Provenance: each value below was estimated by a machine-learned model emulating the named method, and none was calculated or measured. Some random noise has been added.

Here the segregation energy per atom (most stable interface position minus a position inside the semiconductor) for one gallium atom in place of a host Si atom at the plane of contact between Cu (fcc) and Si (111) (remark: an idealized interface) is given by ML-estimated r2SCAN as about -0.8 eV.
Next is substitutional aluminum at the plane of contact between ScRh₃ (relaxed from COD 2310176) and Si (100) (remark: an idealized interface), where ML-estimated r2SCAN puts the interface segregation energy (referenced to the dopant inside the semiconductor, negative if the best interface site attracts it) at about -1.8 eV.
Entry for an extra vanadium atom between lattice sites at the junction of Dy₂O₃ and SiGe (100) (remark: an idealized interface; a learned potential made the glass): ML-estimated r2SCAN segregation energy (dopant energy at the best interface site minus that inside the semiconductor) = -5.62 eV.
ML-estimated r2SCAN | molybdenum at an interstitial site sitting between the La₀.₆Al₀.₄O₁.₅ film and the Ge (100) surface (remark: an idealized interface; a learned potential made the glass) | segregation energy (final minus initial energy as the dopant leaves the semiconductor interior for the best interface site) | -3.5 eV
The ML-estimated r2SCAN segregation energy for the Pt_i defect at the Si (111) face beneath a layer of CaAl₂ (remark: an idealized interface) is about -2.4 eV.
Q: What is the ML-estimated r2SCAN segregation energy (best interface site versus semiconductor bulk, negative values favour pile-up) for a single scandium interstitial at the buried interface of Zn-covered Si (110) (remark: an idealized interface)? A: -2.4 eV.
ML-estimated r2SCAN | substitutional gallium at the junction of TiIr₃ and Si (100) (remark: an idealized interface) | segregation energy (final minus initial energy as the dopant leaves the semiconductor interior for the best interface site) | about -1.1 eV
For selenium on the Si sublattice sitting between the SiN₀.₅₂O₁.₂₂ film and the SiGe (100) surface (remark: an idealized interface; a learned potential made the glass), the segregation energy (minimum dopant energy over interface sites minus its energy within the semiconductor) at the ML-estimated r2SCAN level of theory is about -2.0 eV.
Note on the Sn_Si substitutional defect located at the Si (100)/RuO₂ boundary (remark: an idealized interface): segregation energy (minimum dopant energy over interface sites minus its energy within the semiconductor) with ML-estimated r2SCAN is -0.6 eV.
